Q: What does ML-r2SCAN meta-GGA give for Li2TiGeO4 (#31)?
A: The largest phonon frequency in the Brillouin zone is 822 1/cm.

Q: What does ML-r2SCAN meta-GGA give for Sm4Y3CrTe3Se9 (#62)?
A: The largest phonon frequency in the Brillouin zone is 257 1/cm.

Task: estimate the ML-r2SCAN meta-GGA result for DyCrS3 (#62).
Answer: largest phonon frequency in the Brillouin zone 387 1/cm

Task: estimate the ML-r2SCAN meta-GGA result for NaScPo2 (#57).
Answer: largest phonon frequency in the Brillouin zone 238 1/cm

Q: What does ML-r2SCAN meta-GGA give for K2RbLiTi2O6 (#15)?
A: The largest phonon frequency in the Brillouin zone is 879 1/cm.

Q: What does ML-r2SCAN meta-GGA give for HgCuF6 (R-3)?
A: The largest phonon frequency in the Brillouin zone is 577 1/cm.

Q: What does ML-r2SCAN meta-GGA give for Ba2Na2MgTe4 (#19)?
A: The largest phonon frequency in the Brillouin zone is 280 1/cm.

Q: What does ML-r²SCAN+rVV10 give for SO3 (#11)?
A: The largest phonon frequency in the Brillouin zone is 1510 1/cm.

Q: What does ML-r2SCAN meta-GGA give for Hf5Al4 (#6)?
A: The largest phonon frequency in the Brillouin zone is 374 1/cm.

Q: What does ML-r2SCAN meta-GGA give for SnIr2N2O3 (#8)?
A: The largest phonon frequency in the Brillouin zone is 860 1/cm.

Task: estimate the ML-r2SCAN meta-GGA result for ZnMnN2 (#194).
Answer: largest phonon frequency in the Brillouin zone 718 1/cm

Q: What does ML-r2SCAN meta-GGA give for Ba2SnO4 (#74)?
A: The largest phonon frequency in the Brillouin zone is 669 1/cm.

Q: What does ML-r2SCAN meta-GGA give for NiCuBi2 (#164)?
A: The largest phonon frequency in the Brillouin zone is 203 1/cm.

Task: estimate the ML-r2SCAN meta-GGA result for PrAgSn (Im-3).
Answer: largest phonon frequency in the Brillouin zone 158 1/cm

Q: What does ML-r2SCAN meta-GGA give for SrLa2ReMo6Rh2 (#10)?
A: The largest phonon frequency in the Brillouin zone is 266 1/cm.

Task: estimate the ML-r2SCAN meta-GGA result for SrZnSnO3 (C2/m).
Answer: largest phonon frequency in the Brillouin zone 662 1/cm

Q: What does ML-r²SCAN+rVV10 give for MnTeS4 (#12)?
A: The largest phonon frequency in the Brillouin zone is 359 1/cm.

Q: What does ML-r2SCAN meta-GGA give for C9H14N2O2 (P-1)?
A: The largest phonon frequency in the Brillouin zone is 3343 1/cm.

Task: estimate the ML-r²SCAN+U result for K2NiInF7 (#119).
Answer: largest phonon frequency in the Brillouin zone 569 1/cm

Task: estimate the ML-r2SCAN meta-GGA result for Ti5MnSb3 (#193).
Answer: largest phonon frequency in the Brillouin zone 305 1/cm

Q: What does ML-r2SCAN meta-GGA give for Rb2Zr(BrO3)6 (#148)?
A: The largest phonon frequency in the Brillouin zone is 905 1/cm.

Task: estimate the ML-r²SCAN+rVV10 result for HfTe4 (#124).
Answer: largest phonon frequency in the Brillouin zone 184 1/cm

Q: What does ML-r2SCAN meta-GGA give for AgGaAl4Se8 (#111)?
A: The largest phonon frequency in the Brillouin zone is 418 1/cm.

Task: estimate the ML-r²SCAN+rVV10 result for ZnInAlS4 (#82).
Answer: largest phonon frequency in the Brillouin zone 474 1/cm